Task: estimate the ML-r²SCAN+rVV10 with HSE06 band edges result for N on Te's site in GeTe in R3m (remark: further charges may be stable).
Answer: acceptor ionization energy (1−/0) 0.00 eV